Machine-learning estimates, not calculations

{"formula": "4H-SiC", "case": "Cu substituting for C beside B at a Si site", "xc": "surrogate HSE06", "remark": "shallow levels aren't counted", "transition level below conduction band (-2/-3) [eV]": 0.34}
{"formula": "α-quartz SiO2", "case": "diffusing F interstitials [+1]", "xc": "ML-estimated HSE06", "migration barrier [eV]": 1.55}
{"formula": "2H-MoS2", "case": "lithium atom occupying a molybdenum site next to tungsten on the molybdenum site", "xc": "ML-HSE06", "remark": "shallow levels aren't counted", "distance of the 0/-1 level below the conduction band [eV]": 1.19}
{"formula": "cubic Y2O3", "case": "V_O-Li_i complex", "xc": "estimated HSE06", "binding energy for E_F pinned at the conduction band's bottom [eV]": 0.62}